Estimated by a model fitted to DFT

* baddeleyite (zirconium oxide), barium–nickel defect pair (Ba_Zr–Niᵢ): ML-predicted HSE06 (remark: shallow levels aren't counted) transition level above valence band (+3/+2) 0.74 eV
* diamond cubic Si in Fd-3m, Ag on Si's site next to Pt on Si's site: surrogate HSE06 (remark: shallow levels aren't counted) transition level above valence band (0/-1) 0.62 eV